Estimated by a model fitted to DFT

IGZO (No. 10), Si_Zn-Hf_Ga associate, an ordered alloy by ML-HSE06 -> association energy for (Hf_Ga-Si_Zn)³⁺ formed from Hf_Ga⁺ + Si_Zn²⁺ (isolated defects minus complex) -0.44 eV
hexagonal La2O3 (P-3m1), interstitial C next to interstitial N by ML-predicted HSE06 -> association energy for (Cᵢ-Nᵢ)³⁻ formed from Cᵢ²⁻ + Nᵢ⁻ (isolated defects minus complex) 0.33 eV
alpha-stannous oxide, W_Sn-Ba_Sn associate by ML-estimated HSE06 -> association energy for (Ba_Sn-W_Sn)⁰ formed from Ba_Sn⁰ + W_Sn⁰ (isolated defects minus complex) 0.14 eV
zinc-blende SiGe, H_Si-C_Ge associate, an ordered alloy by ML-predicted HSE06 -> association energy for neutral defects (isolated defects minus complex) -0.02 eV
HZO (No. 7), Si_Hf-Be_Zr associate, an ordered alloy by surrogate HSE06 -> association energy for neutral defects (isolated defects minus complex) 1.16 eV
4H-silicon carbide (No. 186), vanadium replacing carbon adjacent to arsenic replacing silicon by ML-HSE06 -> association energy for (As_Si-vanadium_C)⁺ formed from As_Si⁺ + vanadium_C⁰ (isolated defects minus complex) 0.76 eV
monoclinic ZrO2 (P21/c), vacancy of Zr next to interstitial F by surrogate HSE06 -> association energy for Fermi energy at the conduction band edge (isolated defects minus complex) 0.09 eV
HfO2 (Pca21), Cu on Hf's site next to interstitial Mn by ML-predicted HSE06 -> association energy for (Cu_Hf-Mnᵢ)⁺ formed from Cu_Hf²⁻ + Mnᵢ³⁺ (isolated defects minus complex) 2.98 eV
low quartz (silicon dioxide), As_O-Al_Si associate by ML-HSE06 -> association energy for neutral defects (isolated defects minus complex) 3.03 eV
diamond cubic Si (Fd-3m), Pd on Si's site next to Sb on Si's site by ML-HSE06 -> association energy for (Pd_Si-Sb_Si)⁺ formed from Pd_Si⁰ + Sb_Si⁺ (isolated defects minus complex) 0.23 eV
gallium(III) phosphide, Mnᵢ-Te_P associate by estimated HSE06 -> association energy for neutral defects (isolated defects minus complex) 0.51 eV
rutile stannic oxide, Ga_Sn-Cl_O associate by ML-HSE06 -> association energy for (Cl_O-Ga_Sn)⁰ formed from Cl_O⁺ + Ga_Sn⁻ (isolated defects minus complex) 1.12 eV